Machine-learning estimates, not calculations

Formula  Space group  Case  Functional  Result
4H-silicon carbide  P6$_{3}$mc  N$_\text{i}$-S$_\text{Si}$ associate  ML-predicted HSE06 hybrid DFT  binding energy (positive if they attract) (Fermi level at the valence band's top) -0.65 eV
zinc-blende GaAs  F-43m  Ag on Ga's site next to Be on Ga's site  surrogate HSE06 hybrid DFT  binding energy (positive if they attract) (Ag_Ga(-1) + Be_Ga(-1) → Ag_Ga–Be_Ga(-2)) -0.14 eV
hexagonal gallium nitride  -  Li$_\text{i}$-Si$_\text{N}$ associate  ML-predicted HSE06 hybrid DFT  binding energy (positive if they attract) (Si_N(-1) + Li_i(+1) → Si_N–Li_i(0)) 0.75 eV
alpha-quartz silica  P3$_{2}$21  Na$_\text{i}$-P$_\text{Si}$ associate  ML-HSE06 hybrid DFT  binding energy (positive if they attract) (between neutral defects) 3.72 eV
monoclinic ZrO2  P21/c  Li on Zr's site next to Te on O's site  ML-predicted HSE06 hybrid DFT  binding energy (positive if they attract) (Li_Zr(-1) + Te_O(+4) → Li_Zr–Te_O(+3)) 5.53 eV
corundum (aluminum oxide)  -  Mn$_\text{Al}$-Ca$_\text{Al}$ associate  surrogate HSE06 hybrid DFT  binding energy (positive if they attract) (between neutral defects) 2.03 eV
c-indium(III) oxide  -  Va$_\text{In}$-C$_\text{In}$ associate  surrogate HSE06 hybrid DFT  binding energy (positive if they attract) (C_In(+1) + v_In(-1) → C_In–v_In(0)) 1.64 eV
wurtzite aluminum nitride  P6$_{3}$mc  Zn$_\text{Al}$-P$_\text{N}$ associate  estimated HSE06 hybrid DFT  binding energy (positive if they attract) (P_N(0) + Zn_Al(-1) → P_N–Zn_Al(-1)) 0.23 eV